Provenance: each value below was estimated by a machine-learned model emulating the named method, and none was calculated or measured. Some random noise has been added.

Applied to the vacancy-centred In3V cluster in Si-I with H at an interstitial site attached, ML-HSE06 gives the incremental binding energy (separate cluster and interstitial minus the combined complex, all neutral) as 2.0 eV.
Note on an overlayer of Sr (001) on Ti-terminated Mn5Si3-type Ti5Si3 (0001) with Cr at 1.62 monolayer coverage at the buried interface (remark: this method has passed no lab check, and failed one on pairs that react): relaxed separation work with ML-r²SCAN+rVV10 is about 1.7 J/m2.
In this work, the bulk-to-interface transfer energy (dopant energy at the best interface site minus that in the semiconductor) for a single Ag interstitial at the interface between a-ScTaO4 and SiGe (001) (remark: an idealized interface; a learned potential made the glass) at the ML-r2SCAN level is -1.99 eV.
Question: For Cu at an interstitial site located at the Si (001)/Rh boundary (remark: an idealized interface), what is the segregation energy (energy change on moving the dopant from inside the semiconductor to its most stable interface site) in ML-r2SCAN? Answer: about -1.2 eV.
Note that the ML-r2SCAN segregation energy (final minus initial energy as the dopant leaves the semiconductor interior for the best interface site) for Be substituting for Ge at an interface site in the OsB2/Ge (001) stack (remark: an idealized interface) is -0.8 eV.
